Surrogate-model predictions

orthorhombic Y₃Ge₄(001) grown on cubic HfRu(110); estimated r²SCAN+rVV10; work of separation W_sep 2.87 J m-2
interface between Ni(001) and TiB(101); estimated r²SCAN+rVV10 (remark: this method has passed no lab check, and failed one on pairs that react); work of separation W_sep 4.46 J m-2
cubic YB₁₂(111) grown on CsCl-type YbIn(110); estimated r²SCAN+rVV10; work of separation W_sep 3.37 J m-2
cubic MgAg(100) grown on fluorite-type NiSi₂(111); estimated r²SCAN+rVV10; work of separation W_sep 2.04 J m-2
interface between Sr(111) and Ni₂B(112); estimated r²SCAN+rVV10 (remark: this method has passed no lab check, and failed one on pairs that react); work of separation W_sep 2.64 J m-2
tetragonal TiAl(001) grown on bcc Li(110); estimated r²SCAN+rVV10; work of separation W_sep 2.3 J m-2
FeB-type ZrGe(110) grown on hexagonal Hf(0001); estimated r²SCAN+rVV10; work of separation W_sep 3.27 J m-2
C2/m As2Te3(100) on I4/mmm Ba2SnO4(001); estimated r²SCAN+rVV10; work of separation W_sep 0.25 J m-2
Pm-3m Ba3SnO(110) on Pm-3m Fe4N(100); estimated r²SCAN+rVV10; work of separation W_sep 1.42 J m-2
rhombohedral Bi₂Te₂S(0001) grown on zircon-type CaCrO₄(100); estimated r²SCAN+rVV10; work of separation W_sep 0.29 J m-2
hexagonal CrSb(10-10) grown on tetragonal AgAlSe₂(101); estimated r²SCAN+rVV10 (remark: this method failed a lab check: work of separation); work of separation W_sep 0.87 J m-2
tetragonal Si₃Ge(110) [diamond structure (100)] grown on scheelite-type SrZnF₄(001); estimated r²SCAN+rVV10; work of separation W_sep 0.83 J m-2
monoclinic HfZrO₄(10-2) [ferroelectric hafnia (210)] grown on rhombohedral ZnTiO₃(10-14); estimated r²SCAN+rVV10; work of separation W_sep 1.41 J m-2
hexagonal Ru₂B₃(10-12) grown on hexagonal CrSb(10-10); estimated r²SCAN+rVV10; work of separation W_sep 2.54 J m-2
Pnma Co2Si(100) on I41/a CaMoO4(112); estimated r²SCAN+rVV10 (remark: this method failed a lab check: work of separation); work of separation W_sep 1.48 J m-2
fcc Al(100) grown on orthorhombic Y₃Ge₅(011); estimated r²SCAN+rVV10; work of separation W_sep 1.75 J m-2